Estimates, from a fitted model

Columns: ML-estimated enthalpy of formation [eV/atom]; ML-estimated volume modulus [GPa]
SeBiCl is -0.67, 30.0
Ti2Mg3 intermetallic is 0.00, 60
Zr5Co24 intermetallic (No. 217) is -0.22, 173
magnesium nickel oxide Mg0.59Ni0.41O is -2.34, 168
HoMo2 intermetallic (No. 227) is -0.01, 151
BeMoO4 (beryllium molybdate) is -2.32, 44.7
lanthanum arsenide LaAs6 is -0.48, 47.9
osmium carbide OsC (No. 142) is 0.11, 371
CaH12SO10 is -1.36, 26.0
lanthanum nitride LaN6 is -0.07, 47.8
Cu6Ge3MoS11 is -0.46, 70
chromium vanadium oxide CrV2O4 is -2.47, 161
TeAs2 (No. 205) is -0.06, 46.6
Ga2BiBr3Cl6 is -1.16, 13.7
AlGa (Pm-3m) is -0.03, 66
K2SiSe3 is -1.16, 16.9